Estimates for ideal, clean interfaces

[ML-estimated r2SCAN+rVV10] Be (10-10)/ZrS3 (001) junction (remark: this method failed a lab check: work of separation): work of interfacial separation = 1.32 J/m^2
[ML-estimated r2SCAN+rVV10] C2/m Pt3Si(11-1) on P63/mmc Ta4AlC3(0001): work of interfacial separation = 5.2 J/m^2
[ML-estimated r2SCAN+rVV10] MoSi2 (001)/Ru (0001) junction: work of interfacial separation = 4.9 J/m^2
[ML-estimated r2SCAN+rVV10] TaN (11-20) [P-6m2]/TiB (101) junction: work of interfacial separation = 3.7 J/m^2
[ML-estimated r2SCAN+rVV10] Ni2Ge (100)/LuIr2 (100) junction: work of interfacial separation = 3.78 J/m^2
[ML-estimated r2SCAN+rVV10] F-43m InP(110) on Cmc21 BaMgF4(010): work of interfacial separation = 0.65 J/m^2
[ML-estimated r2SCAN+rVV10] ZnTe (110)/SiSe2 (010) junction: work of interfacial separation = 0.17 J/m^2
[ML-estimated r2SCAN+rVV10] TmAu (111)/HfSi2 (010) junction: work of interfacial separation = 2.82 J/m^2
[ML-estimated r2SCAN+rVV10] hexagonal NbN (10-10)/SrF2 (111) junction (remark: this method failed a lab check: work of separation): work of interfacial separation = 0.53 J/m^2
[ML-estimated r2SCAN+rVV10] YCo5 (11-21)/LaMg (100) junction: work of interfacial separation = 2.87 J/m^2
[ML-estimated r2SCAN+rVV10] TiO2 (100) [P42/mnm]/CaBr2 (100) junction: work of interfacial separation = 0.57 J/m^2
[ML-estimated r2SCAN+rVV10] HoTl (100)/GaP (110) junction (remark: this method failed a lab check: work of separation): work of interfacial separation = 2.28 J/m^2
[ML-estimated r2SCAN+rVV10] CaMg2As2 (0001)/hexagonal ZnS (10-10) [4H polytype] junction: work of interfacial separation = 0.75 J/m^2
[ML-estimated r2SCAN+rVV10] TaGe2 (10-10)/Ge (110) junction (remark: this method failed a lab check: work of separation): work of interfacial separation = 2.17 J/m^2
[ML-estimated r2SCAN+rVV10] K2Se3 (100)/rhombohedral GeTe (11-20) junction: work of interfacial separation = 0.56 J/m^2
[ML-estimated r2SCAN+rVV10] YGe3 (010)/α-W (111) junction: work of interfacial separation = 4.23 J/m^2